Machine-learning estimates, not calculations

Formula, Symmetry, System, Functional, Fixed-charge binding energy for v_Hf(0) + v_Hf(0) → v_Hf–v_Hf(0) [eV]
monoclinic HfO2, P21/c, complex of a V_Hf vacancy and a V_Hf vacancy, estimated HSE06, 1.13